Calculated results with some random noise added

monoclinic HfO2, complex of La replacing a Hf atom and Sn at a Hf site
functional: approximate HSE06
remark: the host may rearrange around La_Hf–Sn_Hf(+1)
transition level for +1/0 relative to the VBM: 0 eV